Properties predicted by machine learning for materials that may not exist (not first-principles results)

We ran ML-DFT (r2SCAN) on HfCoNiGa (F4̄3m) and found that its lightness in the CIE L*a*b* color space is 75.9.

When SrAg₅Sn₅Pt₂ (C222₁) is calculated with ML-DFT (r2SCAN), the lightness in the CIE L*a*b* color space is 83.0.

When Na₉Si₂Ge₆O₄ (R3m) is calculated with ML-DFT (r2SCAN), the lightness in the CIE L*a*b* color space is 62.0.

We ran ML-DFT (r2SCAN) on MgNiRu₂Si₂ (P3̄m1) and found that its lightness in the CIE L*a*b* color space is 74.8.

We ran ML-DFT (r2SCAN) on Ca₂MgPt₂ (Immm) and found that its lightness in the CIE L*a*b* color space is 73.3.

When La₂NbV₂Sn₃Au₅ (P3m1) is calculated with ML-DFT (r2SCAN), the lightness in the CIE L*a*b* color space is 77.3.

We ran ML-DFT (r2SCAN) on Ni₆AlSn (P4/mmm) and found that its lightness in the CIE L*a*b* color space is 85.0.

When GaIrAuZn (I4̄m2) is calculated with ML-DFT (r2SCAN), the lightness in the CIE L*a*b* color space is 77.2.

When YbMn2 (Ama2) is calculated with ML-DFT (r2SCAN), the lightness in the CIE L*a*b* color space is 78.1.

We ran ML-DFT (r2SCAN) on Zr₃NiSn (C2/m) and found that its lightness in the CIE L*a*b* color space is 76.8.

We ran ML-DFT (r2SCAN) on AuPtP (Pnma) and found that its lightness in the CIE L*a*b* color space is 76.3.

We ran ML-DFT (r2SCAN) on RuPtGa2 (Cmcm) and found that its lightness in the CIE L*a*b* color space is 75.8.

We ran ML-DFT (r2SCAN) on Mg₈PdCu₂ (C2/m) and found that its lightness in the CIE L*a*b* color space is 91.1.

When Mg₂NiGa₈ (P4/mmm) is calculated with ML-DFT (r2SCAN), the lightness in the CIE L*a*b* color space is 91.5.

We ran ML-DFT (r2SCAN) on YZrAl (P6̄2m) and found that its lightness in the CIE L*a*b* color space is 76.3.

When Sc₈GeP₃Se₃ (R3̄m) is calculated with ML-r²SCAN+rVV10, the lightness in the CIE L*a*b* color space is 63.8.

We ran ML-DFT (r2SCAN) on Fe₃MoHf₄ (P4/mmm) and found that its lightness in the CIE L*a*b* color space is 77.0.

When Ba₃Al₆Zn₃Fe₁₄Ir₄Pd₂ (R3̄m) is calculated with ML-DFT (r2SCAN), the lightness in the CIE L*a*b* color space is 77.7.

When BaAu₂Tc₂ (P3̄) is calculated with ML-DFT (r2SCAN), the lightness in the CIE L*a*b* color space is 76.9.

When La₂₀Mg₂₇Al₉ (R3̄m) is calculated with ML-DFT (r2SCAN), the lightness in the CIE L*a*b* color space is 85.2.

When Y2PdPt4Zn3 (P-4m2) is calculated with ML-DFT (r2SCAN), the lightness in the CIE L*a*b* color space is 79.4.

When MnRh₄Zn₃ (Pmmm) is calculated with ML-DFT (r2SCAN), the lightness in the CIE L*a*b* color space is 77.4.

When Hf5C4O (I4/m) is calculated with ML-DFT (r2SCAN), the lightness in the CIE L*a*b* color space is 57.6.

We ran ML-DFT (r2SCAN) on CaCr9Ga6Ir3W3 (Cm) and found that its lightness in the CIE L*a*b* color space is 78.4.